ML estimates for materials that may not exist (not calculations):

Li vacancy in Li2BaBe4O6 (P4/ncc) was studied in ML-r²SCAN with HSE06 band edges (remark: further charges may be stable), where its transition level ε(0/-1) measured from the VBM equals 1.28 eV.
Within ML-DFT (r2SCAN), triclinic AlZn2Ga4Ir3Pt (P-1) is found to have a predicted energy gap of 0.00 eV.